Values estimated by a neural network for materials that may not exist:

| crystal | space group | system | method | remark | result |
|---|---|---|---|---|---|
| La2Ir | #63 | (131) face | an ML model of the study of adsorption in HSE06+D4 (starting from r2SCAN+rVV10's structures) | - | ΔE_O* (HSE06+D4) -2.74 eV |
| glassy ZrO2-HfO2-La2O3-Sc2O3 (38.9 mol% HfO2, 6.7 mol% La2O3 and 4.4 mol% Sc2O3, balance ZrO2) | - | - | ML-r2SCAN+rVV10 | a learned potential made the glass | density 6.87 g/cm^3 |
| interface of GaAs1−xSbx (x = 0.375) with In0.8125Ga0.1875As0.4375P0.5625 (substrate: In0.0625Ga0.9375As(001)) | - | - | ML-HSE06 with spin–orbit coupling | this method failed a lab check | CBO (In0.8125Ga0.1875As0.4375P0.5625 relative to GaAs0.625Sb0.375) -0.36 eV |
| glassy Sn64Mg18Te18 | - | - | ML-r2SCAN+rVV10 | a learned potential made the glass | Young's modulus (Y) 42.5 GPa |
| Ag2WO4 | #65 | (130) face | ML-r²SCAN | - | E_surf 0.32 J/m^2 |
| ThOSe | #129 | oxygen-on-selenium antisite defect, in the growth environment that most promotes this defect | ML-r2SCAN with HSE06 band edges | further charges may be stable | formation energy for E_F in the middle of the band gap 1.54 eV |
| SrFr2GeSeO3 | P1 | - | ML-r²SCAN | - | high-frequency dielectric constant 3.35 |
| amorphous Sr55Mg24Ta21 oxide | - | - | ML-r²SCAN | a learned potential made the glass | formation energy per atom (ΔE_f) -3.02 eV/atom |
| bilayer FeBr2 | - | - | ML-r2SCAN+rVV10 | this method failed a lab check | separation energy per unit area 0.214 J/m^2 |
| face-centered cubic Pt | - | dilute limit of Rh doping | ML-r²SCAN | - | solution energy relative to the elemental solute -0.20 eV |
| CaSe (100) (Fm-3m) grown on Lu2O3 (110) (Ia-3) | - | - | ML-r2SCAN+rVV10 with HSE06 band edges | - | VBO (CaSe relative to Lu2O3) 2.03 eV |
| AlN (000-1)–YAs interface | - | - | ML-r2SCAN with HSE06 band edges | this method failed a lab check | E_c − E_F at the interface 2.65 eV |